These calculated values have been blurred a little, so none is exact

α-Al2O3, vacancy left by a missing Al atom in the first coordination shell of substitutional La on the Al site by approximate HSE06 (remark: La_Al–v_Al(0) can rearrange into a lower defect; the host may rearrange around La_Al–v_Al(0); La_Al–v_Al can rearrange into a lower defect) => ε(0/-1) referenced to the valence band edge 2.12 eV
wurtzite AlN, S_N substitution next to Y substituting for Al by approximate HSE06 (remark: at or just beyond a band edge in HSE06) => energy of the 0/-1 transition above the valence band top 5.73 eV
4H-SiC, interstitial O beside B substituting for C by approximate HSE06 => binding energy (Fermi level at the conduction band's bottom) -0.39 eV
silicon, Sn on Si's site next to interstitial H by approximate HSE06 => binding energy of the neutral pair 0.73 eV